ML estimates (not simulated directly).

cubic V$_6$IrAl (space group #200) by ML-r2SCAN meta-GGA → plasma frequency 3.03 eV
monoclinic Ba$_2$Yb$_4$Bi$_5$ (space group #12) by ML-r2SCAN+rVV10 → plasma frequency 1.16 eV
monoclinic La$_5$Al$_3$ZnGa$_3$ (space group #11) by ML-r2SCAN meta-GGA → plasma frequency 1.90 eV
monoclinic AlCo$_2$Cu$_2$Ni$_3$Pd$_9$ (space group #8) by ML-r2SCAN meta-GGA → plasma frequency 4.61 eV
cubic CuAuBe$_2$ (space group #225) by ML-r2SCAN meta-GGA → plasma frequency 9.15 eV
orthorhombic V$_6$MoGe (space group #65) by ML-r2SCAN meta-GGA → plasma frequency 3.34 eV
tetragonal SrPdBN (space group #129) by ML-r2SCAN meta-GGA → plasma frequency 1.83 eV
tetragonal Sr$_4$Pt$_3$Bi$_8$ (space group #115) by ML-r2SCAN+rVV10 → plasma frequency 4.23 eV
Ba5PbBi2 (space group Cmcm) by ML-r2SCAN meta-GGA → plasma frequency 0.40 eV
monoclinic Ba$_3$Zn$_2$Si$_2$ (space group #12) by ML-r2SCAN meta-GGA → plasma frequency 2.25 eV
orthorhombic ordered Sr$_{0.75}$Ca$_{2.25}$Sn$_4$ (space group #71) by ML-r2SCAN meta-GGA → plasma frequency 2.38 eV
orthorhombic LaCuZn (space group #44) by ML-r2SCAN meta-GGA → plasma frequency 3.48 eV
orthorhombic MgIn$_6$Cu$_3$IrPd$_3$ (space group #65) by ML-r2SCAN meta-GGA → plasma frequency 5.72 eV
U3Cr3C (space group Fd-3m) by ML-r2SCAN meta-GGA → plasma frequency 1.64 eV
Mg9Ti4Pt16O3 (space group C2) by ML-r2SCAN meta-GGA → plasma frequency 2.43 eV
tetragonal Zr$_2$SnGeSbTe (space group #99) by ML-r2SCAN meta-GGA → plasma frequency 3.39 eV
hexagonal Ni$_3$GaTeSe (space group #186) by ML-r2SCAN meta-GGA → plasma frequency 3.61 eV
monoclinic Mg$_5$Al$_9$Sb$_6$Pt$_5$ (space group #6) by ML-r2SCAN meta-GGA → plasma frequency 3.08 eV
monoclinic Sc$_2$PdAu (space group #8) by ML-r2SCAN meta-GGA → plasma frequency 3.90 eV
TiBaSeAl (space group I-4m2) by ML-r2SCAN meta-GGA → plasma frequency 2.41 eV
orthorhombic Zr$_2$Cu$_2$Sn (space group #65) by ML-r2SCAN meta-GGA → plasma energy in r2SCAN 3.71 eV
Nb8In7Fe7Ni14N8 (space group Imm2) by ML-r2SCAN meta-GGA → plasma frequency 1.52 eV
tetragonal YCu$_2$Al$_2$ (space group #129) by ML-r2SCAN meta-GGA → plasma frequency 5.70 eV
Fe2AlSi4 (space group Fmm2) by ML-r2SCAN meta-GGA → plasma frequency 2.65 eV
rhombohedral Co$_5$Ni$_5$Pt$_2$ (space group #148) by ML-r2SCAN meta-GGA → plasma frequency 5.14 eV
trigonal SrLaZn$_2$B$_2$ (space group #164) by ML-r2SCAN meta-GGA → plasma frequency 3.69 eV
monoclinic Tb$_3$Pt$_3$Cr (space group #12) by ML-r2SCAN meta-GGA → plasma frequency 2.17 eV
monoclinic Sc$_2$Cr$_4$Ge$_3$C$_3$ (space group #15) by ML-r2SCAN meta-GGA → plasma frequency 1.64 eV
tetragonal MnIrPt (space group #99) by ML-r2SCAN meta-GGA → plasma frequency 4.19 eV
rhombohedral Cu$_3$V$_3$Rh$_2$ (space group #155) by ML-r2SCAN meta-GGA → plasma frequency 2.52 eV
cubic HfCrOs$_6$C (space group #215) by ML-r2SCAN meta-GGA → plasma frequency 3.31 eV
orthorhombic LaNi$_4$Zn (space group #65) by ML-r2SCAN meta-GGA → plasma frequency 3.71 eV